Estimated by a model fitted to DFT

surrogate r²SCAN+rVV10 run on Fm-3m Pt(111) on Pm-3m LaPb3(111) finished: work of interfacial separation = 2.99 J m⁻²
surrogate r²SCAN+rVV10 run on Immm RbO(001) on I-4 ZnGa2Te4(100) finished: work of interfacial separation = 0.3 J m⁻²
surrogate r²SCAN+rVV10 run on HfMo2(110) (Fd-3m)/CaWO4(001) (I41/a) (remark: this method failed a lab check: work of separation) finished: work of interfacial separation = 2.05 J m⁻²
surrogate r²SCAN+rVV10 run on PdAs2(111) (Pa-3)/BaBr2(001) (Pnma) (remark: this method failed a lab check: work of separation) finished: work of interfacial separation = 0.56 J m⁻²
surrogate r²SCAN+rVV10 run on Pd4S(001) (P-421c)/HfC(100) (Fm-3m) finished: work of interfacial separation = 3.15 J m⁻²
surrogate r²SCAN+rVV10 run on P213 CoSi(100) on Pm-3n V3Sb(100) finished: work of interfacial separation = 3.67 J m⁻²
surrogate r²SCAN+rVV10 run on Fe(100) (Im-3m)/TiRu(100) (Pm-3m) finished: work of interfacial separation = 4.38 J m⁻²
surrogate r²SCAN+rVV10 run on interface between Pt(001) and Ti-ended Ti2AlN(0001) (remark: this method has passed no lab check, and failed one on pairs that react) finished: work of separation (WoS) = 6.66 J m⁻²
surrogate r²SCAN+rVV10 run on ZnSnSb2(110) (I-42d)/PbSb2O6(10-11) (P-31m) finished: work of interfacial separation = 0.9 J m⁻²
surrogate r²SCAN+rVV10 run on interface between Cu3Au(111) and Mo2N(101) (remark: this method has passed no lab check, and failed one on pairs that react) finished: work of separation (WoS) = 2.75 J m⁻²
surrogate r²SCAN+rVV10 run on LiPd(10-11) (P-6m2)/MgB9N(0001) (R-3m) (remark: this method failed a lab check: work of separation) finished: work of interfacial separation = 2.91 J m⁻²
surrogate r²SCAN+rVV10 run on F-43m BeTe(111)B on Fm-3m Na2O(111) finished: work of interfacial separation = 1.15 J m⁻²
surrogate r²SCAN+rVV10 run on SmRh(100) (Pm-3m)/Po(100) (Pm-3m) finished: work of interfacial separation = 2.27 J m⁻²
surrogate r²SCAN+rVV10 run on interface between RuAl(110) and TaSi2(10−11) (remark: this method has passed no lab check, and failed one on pairs that react) finished: work of separation (WoS) = 4.29 J m⁻²
surrogate r²SCAN+rVV10 run on MnAs(10-10) (P63/mmc)/YPd3(100) (Pm-3m) finished: work of interfacial separation = 2.44 J m⁻²
surrogate r²SCAN+rVV10 run on NbP(101) (I41md)/FeCo(110) (Pm-3m) finished: work of interfacial separation = 3.94 J m⁻²